Estimates, from a fitted model

Table. ML-estimated polycrystalline bulk modulus [gigapascals].
Cd6O8Sn is 141
CrSNa8C3RbO5 is 37.4
Cr4Al8O is 120
KBrO2 is 20.4
O8Se3Ti (space group Ia-3, No. 206) is 31.4
Fe27Ge16Ni57 is 169
LiGdCuO3 (space group C2/m) is 106
MnSi4 is 142
IrK2O3 is 58
BaF9Mn is 26.4
AgCr4O8Ru is 178
As1.96P0.04O3 is 18.7
Co16Si7V6 is 219
Ti0.3V0.7Te3 is 36.4
Ba0.42Ni4Sn3.9Sb8.1 (space group Im-3) is 76
Cl2CoO6 (space group P21, No. 4) is 22.7
MgNi2O4 (space group P2/c, No. 13) is 168
Sr2Zn0.27Mg0.73Si2O7 is 104
B12NdNi4 is 213
RePtNiFe is 252
Ta0.41W0.59 is 263
Ca0.04Ba0.96Sr3Si2 is 31.1
AlKO4Zr is 94
H6O7SrTe is 42.6